## InAsSb (Sb fraction 0.0625)/Al0.875Ga0.125As0.625Sb0.375 grown on InP(001)
ML-HSE06 with spin–orbit coupling results
remark: this method failed a lab check
hole barrier from the first layer into the second: 0.3 eV

## Mg3BeSe4 [No. 215]
ML-r2SCAN and r2SCAN+rVV10 results
electronic permittivity: 4.6

## NaScBe3Ge3As6 [No. 164]
ML-r2SCAN+rVV10 results
hole mass: 0.4 m_e

## Bi2O2Te(103) on a BeTe(110) substrate
ML-r2SCAN+rVV10 with HSE06 band edges results
valence offset (film less substrate): -0.1 eV

## K5B2P3O13 [No. 139]
ML-DFT-r2SCAN results
mean electron mass: 0.6 electron masses

## film of ZrIr3 on BeTe(001)
ML-DFT-r2SCAN results
interface energy: 0.9 J/m²

## Zr [P6/mmm], dilute La solute
ML-DFT-r2SCAN results
heat of solution from its element: 0.7 eV

## Y2Mg4RhAg [Amm2]
ML-DFT-r2SCAN results
plasma frequency: 3.7 eV